Surrogate-model predictions

1. bismuth ruthenate (111) [Fd-3m]/MnPd(110) [P4/mmm] interface: surrogate r2SCAN+rVV10 interfacial work of separation 2.47 J/m2
2. Hf<sub>2</sub>N<sub>2</sub>S(0001) [P-3m1]/6H silicon carbide (0001)B interface: surrogate r2SCAN+rVV10 interfacial work of separation 1.92 J/m2
3. Fd-3m YNi2(111) on Fm-3m NdSe(100): surrogate r2SCAN+rVV10 interfacial work of separation 1.87 J/m2
4. molybdenum disilicide (001) [I4/mmm]/copper zinc silicon sulfide (110) [Pmn2<sub>1</sub>] interface: surrogate r2SCAN+rVV10 (remark: this method failed a lab check: work of separation) interfacial work of separation 1.09 J/m2
5. Fm-3m Ni(100) on I41/a ZrGeO4(001): surrogate r2SCAN+rVV10 (remark: this method failed a lab check: work of separation) interfacial work of separation 1.62 J/m2
6. tantalum(100) [Im-3m]/hafnium germanate (103) [I4<sub>1</sub>/a] interface: surrogate r2SCAN+rVV10 (remark: this method failed a lab check: work of separation) interfacial work of separation 3.6 J/m2
7. cesium lead chloride (110) [Pm-3m]/Gd<sub>3</sub>BiO<sub>3</sub>(100) [C2/m] interface: surrogate r2SCAN+rVV10 interfacial work of separation 0.55 J/m2
8. dinickel silicide (101) [Pnma]/thorium tetrachloride (100) [I4<sub>1</sub>/amd] interface: surrogate r2SCAN+rVV10 (remark: this method failed a lab check: work of separation) interfacial work of separation 0.4 J/m2
9. nickel disilicide (110)–Al<sub>3</sub>Sc(111) interface: surrogate r2SCAN+rVV10 (remark: this method has passed no lab check, and failed one on pairs that react) interfacial work of separation 2.38 J/m2
10. zirconium monotelluride (10-11) [P-6m2]/Nb<sub>5</sub>Ge<sub>3</sub>(101) [I4/mcm] interface: surrogate r2SCAN+rVV10 interfacial work of separation 3.28 J/m2
11. chromium(110) [Im-3m]/krypton difluoride (101) [I4/mmm] interface: surrogate r2SCAN+rVV10 (remark: this method failed a lab check: work of separation) interfacial work of separation 9.31 J/m2
12. cobalt(110) [Fm-3m]/MgPd(110) [Pm-3m] interface: surrogate r2SCAN+rVV10 interfacial work of separation 2.94 J/m2
13. Zr<sub>3</sub>AlN(001) [Cmcm]/In<sub>4</sub>Sn<sub>3</sub>O<sub>12</sub>(100) [P-1] interface: surrogate r2SCAN+rVV10 (remark: this method failed a lab check: work of separation) interfacial work of separation 3.51 J/m2
14. TmAu(111) [Pm-3m]/cesium tellurium bromide (111) [Fm-3m] interface: surrogate r2SCAN+rVV10 (remark: this method failed a lab check: work of separation) interfacial work of separation 1.61 J/m2
15. nickel subsulfide (10-11) [R32]/aluminum antimonide (100) [F-43m] interface: surrogate r2SCAN+rVV10 (remark: this method failed a lab check: work of separation) interfacial work of separation 1.04 J/m2
16. P63/mmc Tc(0001) on P-3m1 Ti2O(01-11): surrogate r2SCAN+rVV10 interfacial work of separation 4.11 J/m2
17. R-3m Ti5Al2C3(0001) on Fd-3m HfW2(111): surrogate r2SCAN+rVV10 interfacial work of separation 5.63 J/m2
18. thorium monoselenide (100) [Fm-3m]/barium tritelluride (001) [P-42<sub>1</sub>m] interface: surrogate r2SCAN+rVV10 (remark: this method failed a lab check: work of separation) interfacial work of separation 1.12 J/m2
19. Fm-3m Ca(111) on Fm-3m Ni(110): surrogate r2SCAN+rVV10 interfacial work of separation 3.15 J/m2
20. pentamolybdenum trisilicide (100) [I4/mcm]/actinium oxychloride (001) [P4/nmm] interface: surrogate r2SCAN+rVV10 (remark: this method failed a lab check: work of separation) interfacial work of separation 0.76 J/m2
21. lead(100) [Fm-3m]/Cu<sub>2</sub>CdGeTe<sub>4</sub>(001) [I-42m] interface: surrogate r2SCAN+rVV10 (remark: this method failed a lab check: work of separation) interfacial work of separation 0.59 J/m2
22. LuMg(100) [Pm-3m]/LaNi<sub>2</sub>(100) [Fd-3m] interface: surrogate r2SCAN+rVV10 interfacial work of separation 2.98 J/m2
23. platinum(100) [Fm-3m]/copper(I) chloride (110) [F-43m] interface: surrogate r2SCAN+rVV10 (remark: this method failed a lab check: work of separation) interfacial work of separation 1.57 J/m2
24. tin(110) [I4<sub>1</sub>/amd]/barium molybdate (001) [I4<sub>1</sub>/a] interface: surrogate r2SCAN+rVV10 (remark: this method failed a lab check: work of separation) interfacial work of separation 0.34 J/m2